Estimates for ideal, clean interfaces

- P-6m2 WC(11-20) on R-3m B(10-11): ML-estimated r²SCAN+rVV10 (remark: this method failed a lab check: work of separation) work per unit area to separate the interface into two free surfaces 4.1 J/m2